Learned estimates of DFT results (not first-principles results).

[ML-r2SCAN+rVV10] BiAgTeSe [Cmm2]: slope of Eg versus pressure = 17 meV/GPa
[ML-r2SCAN] Sr3Hf2ZrMo3O18 [P4_2nm, tetragonal]: slope of Eg versus pressure = -1 meV/GPa
[ML-r2SCAN] NaBeAs [P6_3/mmc, hexagonal]: slope of Eg versus pressure = 7 meV/GPa
[ML-r2SCAN+U] Sr3CaFe4Ru4O24 [P312]: slope of Eg versus pressure = -9 meV/GPa
[ML-r2SCAN+rVV10] Mo2Si4S13 [P-1]: slope of Eg versus pressure = -68 meV/GPa
[ML-r2SCAN+rVV10] MoW3Se2N2O4 [P3m1, trigonal]: slope of Eg versus pressure = -8 meV/GPa
[ML-r2SCAN+rVV10] Cs3Tl8GaSe9 [P2_1/c, monoclinic]: slope of Eg versus pressure = -64 meV/GPa
[ML-r2SCAN] Sr4Li2Nb2Co3S7O6 [C2/c]: slope of Eg versus pressure = -23 meV/GPa
[ML-r2SCAN] K4Mg3O5 [C2/c, monoclinic]: slope of Eg versus pressure = 91 meV/GPa
[ML-r2SCAN] FeIn6Ga2O8 [Fm-3m]: slope of Eg versus pressure = 23 meV/GPa
[ML-r2SCAN] Sr3La2YI3O6 [P1, triclinic]: slope of Eg versus pressure = 8 meV/GPa
[ML-r2SCAN] Sr4Cu3SnO9 [Pm-3n, cubic]: slope of Eg versus pressure = 6 meV/GPa
[ML-r2SCAN] Ba(OH)Br [Pnma, orthorhombic]: slope of Eg versus pressure = 112 meV/GPa
[ML-r2SCAN] KInS2 [R-3m, rhombohedral]: slope of Eg versus pressure = 57 meV/GPa
[ML-r2SCAN] Sr5Bi2S10 [Cc, monoclinic]: slope of Eg versus pressure = -27 meV/GPa
[ML-r2SCAN+rVV10] Hf3Ag2GeTe4O17 [P42_12, tetragonal]: slope of Eg versus pressure = -28 meV/GPa
[ML-r2SCAN+rVV10] C6O2Ag4 [P2_1/c, monoclinic]: slope of Eg versus pressure = -81 meV/GPa
[ML-r2SCAN] Ag2GeO4 [P-1, triclinic]: slope of Eg versus pressure = 3 meV/GPa
[ML-r2SCAN+rVV10] Si8H20I2CoO6 [P-1, triclinic]: slope of Eg versus pressure = -66 meV/GPa
[ML-r2SCAN] Ba8In3Bi4RhO20 [C2, monoclinic]: slope of Eg versus pressure = 9 meV/GPa
[ML-r2SCAN+rVV10] HgGa4P4S [R3m]: slope of Eg versus pressure = 68 meV/GPa
[ML-r2SCAN+rVV10] KRb2NaGe8 [R-3m, rhombohedral]: slope of Eg versus pressure = 30 meV/GPa
[ML-r2SCAN] NaB21H18 [C2]: slope of Eg versus pressure = -67 meV/GPa